{"compound": "Ga3CdBAs6", "space_group": "Cm, monoclinic", "system": "(10-1) face, from the bulk band edges", "method": "ML-HSE", "ionization energy [eV]": 5.05}